Estimates for ideal, clean interfaces

a film of tetragonal YSi2(103) on PbTe(111) was studied in estimated r²SCAN+rVV10 (remark: this method failed a lab check: work of separation), where its W_sep equals 0.51 J/m². Within estimated r²SCAN+rVV10, a film of cubic SrZrO3(100) on InAs(100) is found to have a W_sep of 1.21 J/m². Pbca PdSe2(001) on F-43m CuBr(110) was studied in estimated r²SCAN+rVV10, where its W_sep equals 0.26 J/m². a film of Cr(111) on NiAs(10-11) was studied in estimated r²SCAN+rVV10, where its W_sep equals 4.04 J/m². Within estimated r²SCAN+rVV10, a film of Zr3O(0001) on YGa2(0001) is found to have a W_sep of 3.34 J/m². Within estimated r²SCAN+rVV10, a film of hexagonal C(0001) on Nb3Sn(111) is found to have a W_sep of 1 J/m². Pm-3m PrMg(110) on Fm-3m PtIn2(110) was studied in estimated r²SCAN+rVV10, where its W_sep equals 2.15 J/m². Within estimated r²SCAN+rVV10, P63/mcm Zr5Al3C(10-10) on P4/nmm AgLaOS(001) (remark: this method failed a lab check: work of separation) is found to have a W_sep of 2.52 J/m². P63/mmc Ru(10-10) on I4/mcm KN3(100) was studied in estimated r²SCAN+rVV10 (remark: this method failed a lab check: work of separation), where its W_sep equals 1.03 J/m². Fm-3m Ir(110) on Fm-3m Rh2P(110) was studied in estimated r²SCAN+rVV10, where its W_sep equals 4.71 J/m². a film of YAg(110) on HfSi(001) was studied in estimated r²SCAN+rVV10, where its W_sep equals 2.33 J/m². a film of SrPd2(100) on KGa3(112) was studied in estimated r²SCAN+rVV10 (remark: this method failed a lab check: work of separation), where its W_sep equals 2 J/m². Within estimated r²SCAN+rVV10, a film of Zn(0001) on BaF2(111) (remark: this method failed a lab check: work of separation) is found to have a W_sep of 0.51 J/m². Within estimated r²SCAN+rVV10, a film of Ho2O2Se(0001) on monoclinic HfO2(10-1) is found to have a W_sep of 1.8 J/m². Within estimated r²SCAN+rVV10, a film of Co2FeAl(111) on LaS(100) is found to have a W_sep of 2.05 J/m². the VSi-ended V3Si(001)/Zr(0001) interface was studied in estimated r²SCAN+rVV10 (remark: this method has passed no lab check, and failed one on pairs that react), where its W_sep equals 4.23 J/m².